Machine-learning estimates, not calculations

formula; functional; remark; work of separation [J/m²]
cubic LaH2(111) covered by cubic Ir(111); surrogate r2SCAN+rVV10; -; 3.63
tetragonal Hf2Si(001) covered by cubic LaSb(100); surrogate r2SCAN+rVV10; -; 2.21
hexagonal Hf(10-10) covered by cubic TbHg(110); surrogate r2SCAN+rVV10; -; 2.87
rutile IrO2(110) covered by rock-salt InTe(100); surrogate r2SCAN+rVV10; -; 1.86
P63/mmc TiSe(10-10) on Cmcm ScSi(111); surrogate r2SCAN+rVV10; -; 1.33
hexagonal TaB2(10-12) covered by fcc Pt(100); surrogate r2SCAN+rVV10; -; 5.26
monoclinic Nb2Se(001) covered by cubic LaNi2(110); surrogate r2SCAN+rVV10; -; 2.02
MAX-phase Ti2AlN(0001) covered by hexagonal YCu5(10-10); surrogate r2SCAN+rVV10; -; 3.65
Pm-3m NdCd(110) on Pnnm Pd2B(101); surrogate r2SCAN+rVV10; -; 2.91
trigonal MgBe2N2(0001) covered by monoclinic Al2Ge2O7(110); surrogate r2SCAN+rVV10; -; 1.23
orthorhombic OsP2(010) covered by WC-type ZrTe(11-20); surrogate r2SCAN+rVV10; this method failed a lab check: work of separation; 1.93
cubic AlP(111)B covered by hexagonal La(0001); surrogate r2SCAN+rVV10; this method failed a lab check: work of separation; 2.41